# Learned estimates of DFT results for materials that may not exist

When a-Ga₁₆As₃₆Te₂₇Se₂₁ (at.%) is calculated with an ML model of a learned potential, the density is 4.91 g/cm³. When BaPb₂MnCl₈ (P2/m) is calculated with ML-hybrid DFT (HSE06), the predicted band gap is 4.32 eV. When single-layer SnSe/NiSi₂ (111) is calculated with ML-r2SCAN+rVV10 with HSE06 band edges (remark: this method failed a lab check), the electron barrier is 0.82 eV. When a neutral strontium vacancy in SrNi₂As₂ (I4/mmm) (Sr-rich) is calculated with ML-DFT (r2SCAN), the formation energy is 3.42 eV. When the F-43m GaSb (110)/P4₂/mnm SnO₂ (100) interface is calculated with ML-r2SCAN+rVV10 (remark: this method failed a lab check), the work of separation is 0.93 J/m². When Ca₄In₉Cu₅Ni₃Au₃ (P1) is calculated with ML-DFT (r2SCAN), the plasma frequency is 4.31 eV. We ran ML-r2SCAN+rVV10 with HSE06 band edges on Pbcn FeAl₃Si₂ (001) deposited on P-3m1 PtS₂ (0001) (remark: this method failed a lab check) and found that its electron barrier is 0.62 eV. When single-layer PdSe₂/IrO₂ (110) is calculated with ML-r2SCAN+rVV10, the unrelaxed work of separation is 1.06 J/m². We ran ML-DFT (r2SCAN) on Ba₃Na₂S₃O₁₆ (P2₁/c) and found that its mean lattice thermal conductivity with one isotope of each element at 300 K by the Boltzmann equation in r2SCAN is 0.67 W/(m K). When HfB₂ on Si (001), with segregated Zn is calculated with ML-DFT (r2SCAN), the interface energy is 2.05 J/m². We ran ML-DFT (r2SCAN) on a Ta₅SiN₂(102) slab (I4/mcm) and found that its work function is 3.98 eV. We ran ML-DFT (r2SCAN) on Li₂CaTe₂ (P-3m1) and found that its shear modulus is 20.7 GPa. We ran ML-r2SCAN+rVV10 with HSE06 band edges on the Pn-3m Cu₂O (110)/R-3m Sb₂Te₃ (0001) heterointerface and found that its valence offset (film less substrate) is -0.26 eV. When C₇H₄BrN (P2₁/c) is calculated with ML-r2SCAN+rVV10 (remark: without LO-TO splitting), the highest zone-center phonon is 3120 cm-1. We ran ML-DFT (r2SCAN) on a neutral zinc vacancy in NbZn₂ (P6/mmm) (Zn-rich) and found that its formation energy is 1.90 eV. When CaIn₂P₂ (P6₃/mmc) is calculated with ML-DD-RSH-CAM with spin-orbit coupling, the predicted band gap is 1.12 eV.